Machine-learning estimates, not calculations

At the ML-r2SCAN+rVV10 level, P-4m2 InGaP2(100) [zincblende (110)] on R-3m SrCN2(11-20) shows a work of separation of 0.8 J/m2.
According to ML-r2SCAN+rVV10, NbSe<sub>3</sub>(001) [P2<sub>1</sub>/m] grown on Ge<sub>2</sub>As<sub>2</sub>Te<sub>5</sub>(0001) [P-3m1] (remark: this method failed a lab check: work of separation) has a work of separation of 0.3 J/m2.
At the ML-r2SCAN+rVV10 level, R-3m CaCN2(11-20) on Pnma CaSnO3(010) shows a work of separation of 1.3 J/m2.
According to ML-r2SCAN+rVV10, the Ca(111)/InTaO<sub>4</sub>(−111) interface (remark: this method failed a lab check: a work of adhesion's change between two substrates) has a work of separation of 3 J/m2.
According to ML-r2SCAN+rVV10, Fm-3m ThO2(111) on R-3m NaLuS2(0001) has a work of separation of 0.4 J/m2.
At the ML-r2SCAN+rVV10 level, CaMg<sub>2</sub>N<sub>2</sub>(10-11) [P-3m1] grown on GeO<sub>2</sub>(110) [P4<sub>2</sub>/mnm] shows a work of separation of 1 J/m2.
At the ML-r2SCAN+rVV10 level, W(111) [Pm-3n] grown on Nb<sub>4</sub>N<sub>5</sub>(100) [I4/m] shows a work of separation of 4.4 J/m2.
According to ML-r2SCAN+rVV10, HoTl(111) [Pm-3m] grown on HfGe<sub>2</sub>(010) [Cmcm] has a work of separation of 2.3 J/m2.
According to ML-r2SCAN+rVV10, R3m InSe(0001) on Immm Rb2PtS2(001) has a work of separation of 0.3 J/m2.
At the ML-r2SCAN+rVV10 level, Be(10-10) [P6<sub>3</sub>/mmc] grown on NdPdBi(110) [F-43m] (remark: this method failed a lab check: work of separation) shows a work of separation of 2 J/m2.
At the ML-r2SCAN+rVV10 level, Pt<sub>6</sub>Si<sub>5</sub>(001) [P2<sub>1</sub>/m] grown on Ti<sub>2</sub>GaC(10-10) [P6<sub>3</sub>/mmc] shows a work of separation of 2.3 J/m2.
At the ML-r2SCAN+rVV10 level, Pm-3m TiTc(100) on P63mc AlN(10-10) (remark: this method failed a lab check: work of separation) shows a work of separation of 2.6 J/m2.
At the ML-r2SCAN+rVV10 level, PbF<sub>2</sub>(111) [Fm-3m] grown on ZnSe(111)B [F-43m] shows a work of separation of 0.5 J/m2.
At the ML-r2SCAN+rVV10 level, Ba<sub>3</sub>SiO<sub>5</sub>(110) [I4/mcm] grown on YCuO<sub>2</sub>(10-10) [P6<sub>3</sub>/mmc] shows a work of separation of 1 J/m2.
According to ML-r2SCAN+rVV10, P63/mmc ZrNi3(10-10) on Pnnm In4Se3(100) (remark: this method failed a lab check: work of separation) has a work of separation of 2.5 J/m2.
According to ML-r2SCAN+rVV10, YNi<sub>2</sub>(111) [Fd-3m] grown on CoSn(0001) [P6/mmm] has a work of separation of 3.9 J/m2.